1. Sn(100)–ZrO2(001) (baddeleyite type) interface: ML-r2SCAN+rVV10 with HSE06 band edges electron barrier 1.15 eV
2. Pt3Sn(111)–wurtzite-structured BeO(11−20) interface: ML-r2SCAN+rVV10 with HSE06 band edges electron barrier 5.54 eV
3. Mg(0001) on SiC(10−10) (4H structure): ML-r2SCAN+rVV10 with HSE06 band edges electron barrier 1.61 eV
4. Cu(111)–fluorite-structured PbF2(111) interface: ML-r2SCAN+rVV10 with HSE06 band edges electron barrier 2.34 eV